C2H6Ga2 [C2/c]
functional: ML-r²SCAN+rVV10
effective mass (holes): 2.01 m_0

amorphous Si77Y13Sr10 oxide
functional: ML-r²SCAN with HSE06's shift
remark: a learned potential made the glass; this method failed a lab check
predicted Tauc optical gap: 6.66 eV

hexagonal Hf$_{5}$Si$_{3}$(0001)/cubic Mg$_{2}$Sn(111), coincidence cell 2
functional: ML-r²SCAN+rVV10
remark: this method failed a lab check
work of interfacial separation: 1.96 J/m2

monoclinic CsAgTe$_{2}$ [C2/m, No. 12]
functional: ML-r²SCAN+rVV10
average LTC at room temperature excluding isotope scattering, from r2SCAN Boltzmann transport calculations: 0.57 W/(m·K)

(103)-oriented tetragonal ZrSn surface [P4/mmm, No. 123]
functional: ML-DFT-r2SCAN
work function φ: 3.98 eV

tetragonal InGaP$_{2}$(112) [zincblende (110)] on top of Ruddlesden-Popper Ca$_{3}$Ti$_{2}$O$_{7}$(100)
functional: ML-r²SCAN+rVV10 with HSE06 band edges
valence band offset (InGaP$_{2}$ relative to Ca$_{3}$Ti$_{2}$O$_{7}$): 2.71 eV

cubic Mn [Pm$\bar{3}$n, No. 223], dilute Hf solute
functional: ML-DFT-r2SCAN
solution enthalpy referenced to the pure solute element: 0.23 eV

orthorhombic BaAg$_{3}$Pt$_{2}$ [Cmcm, No. 63]
functional: ML-r²SCAN, from the Fermi surface
average plasma frequency: 3.44 eV

GaAs0.625Sb0.375/GaAs0.625P0.375 on InP(001)
functional: ML-HSE06 + SOC
remark: this method failed a lab check
conduction band offset (GaAs$_{0.625}$P$_{0.375}$ relative to GaAs$_{0.625}$Sb$_{0.375}$): 0.05 eV

(001)-oriented monoclinic BaSiP$_{2}$ surface [C2/c, No. 15]
functional: ML-DFT-r2SCAN
E$_{surf}$: 0.59 J/m2

monoclinic RhPd$_{2}$As$_{6}$ [P2$_{1}$/c, No. 14]
functional: ML-DFT-r2SCAN
ħω_p: 2.81 eV

Sc dissolved in Co (hcp) at 650 K
functional: ML-DFT-r2SCAN
grain boundary segregation free energy: -0.70 eV

(010)-oriented monoclinic Bi$_{2}$(SeO$_{4}$)$_{3}$ surface [C2/c, No. 15], from the bulk band edges
functional: ML-DFT-HSE06
valence band maximum below the vacuum level: 9.13 eV

AgBiSe2 [R-3m], (01-12) surface
functional: ML-r²SCAN+rVV10
valence band maximum below the vacuum level: 4.98 eV

orthorhombic MgSeO$_{4}$ [Cmcm, No. 63], Li-on-Mg substitution, in the growth that favours it most
functional: ML-r²SCAN with HSE06 band edges
remark: further charges may be stable
formation energy with the Fermi level at midgap: 0.59 eV

hexagonal Au [P6$_{3}$/mmc, No. 194], dilute Al solute
functional: ML-DFT-r2SCAN
solution enthalpy referenced to the pure solute element: -0.83 eV

monoclinic Ca$_{2}$BiMnO$_{6}$ [P2$_{1}$/m, No. 11]
functional: ML-r²SCAN+U
remark: without LO-TO splitting
top zone-centre optical mode: 662 1/cm

tetragonal MnRhZr$_{2}$Te$_{2}$ [P$\bar{4}$m2, No. 115]
functional: ML-r²SCAN+rVV10
modulus of rigidity: 69 GPa

Ta-terminated Ta$_{2}$N(0001) with a Pd(001) overlayer
functional: ML-r²SCAN+rVV10
remark: this method failed a lab check
work of separation (WoS): 5.81 J/m2

triclinic Ba$_{2}$Y$_{2}$Fe$_{4}$PoO$_{12}$ [P$\bar{1}$, No. 2]
functional: ML-DFT-r2SCAN
effective mass (holes): 4.8 m_0

K₂CeI₂Cl₄ [C2/m, No. 12]
functional: ML-r²SCAN+rVV10
effective mass (holes): 2.74 m_0

tetragonal LaIrPO [P4/nmm, No. 129]
functional: ML-DFT-r2SCAN
bulk elastic modulus: 120 GPa

Ni(111) on WSi2(001) (molybdenum disilicide structure)
functional: ML-r²SCAN+rVV10
remark: this method failed a lab check
work of separation (WoS): 4.48 J/m2

Ba$_{0.5}$Ca$_{0.5}$Zr$_{0.5}$Hf$_{0.5}$O$_{3}$/BaSn$_{0.25}$Hf$_{0.75}$O$_{3}$ interface, (001) orientation, at the in-plane lattice constant of BaHf$_{0.75}$Sn$_{0.25}$O$_{3}$
functional: an ML model of a dielectric-dependent hybrid + SOC
remark: this method failed a lab check
conduction band offset (BaHf$_{0.75}$Sn$_{0.25}$O$_{3}$ relative to Ba$_{0.5}$Ca$_{0.5}$Zr$_{0.5}$Hf$_{0.5}$O$_{3}$): 0.37 eV

In4Hg5Pb3S14 [R-3]
functional: ML-r²SCAN and r²SCAN+rVV10
static dielectric constant ε$_{0}$: 32.6

(101)-oriented tetragonal Ta$_{4}$MoN$_{4}$ surface [I4/m, No. 87]
functional: ML-DFT-r2SCAN
E$_{surf}$: 2.59 J/m2

tetragonal Ta$_{4}$Mn$_{4}$Ge$_{7}$ [I4/mmm, No. 139]
functional: ML-r²SCAN+rVV10
bulk elastic modulus: 156 GPa

triclinic Ba$_{2}$AgRhF$_{8}$ [P$\bar{1}$, No. 2]
functional: ML-DFT-r2SCAN
effective mass (holes): 14.3 m_0

rhombohedral Eu$_{3}$YO$_{6}$ [R$\bar{3}$, No. 148], diffusion of interstitial Eu, ion charge: 3, path: the easiest
functional: ML-HSE06 on a learned potential's paths
diffusion barrier: 1.53 eV

Zr3Sn7O20 [Cmmm]
functional: ML-DFT-r2SCAN
formation energy from the elements: -2.41 eV/atom

a-Se$_{0.58}$S$_{0.27}$Ge$_{0.15}$
functional: ML-r²SCAN+D3
remark: a learned potential made the glass
predicted E$_{gap}$ (excl. tail states): 1.92 eV

trigonal Y$_{3}$Zr$_{2}$Cu$_{5}$Ge$_{10}$ [P$\bar{3}$m1, No. 164]
functional: ML-DFT-r2SCAN
orientation-averaged linear expansion coefficient α(300 K): 13.3 ppm/°C